Surrogate-model predictions

Crystal  Case  Theory  Result
monoclinic HfO2  Ba in place of one Hf atom next to an extra, interstitial C atom  surrogate HSE06  binding energy (positive if they attract) (Fermi level at the host's own trapped hole's level) 0.07 eV
wurtzite GaN  nearest-neighbour configuration of Li on the Ga sublattice and Sn substituting for Ga  estimated HSE06  complex binding energy for total charge 0 0.63 eV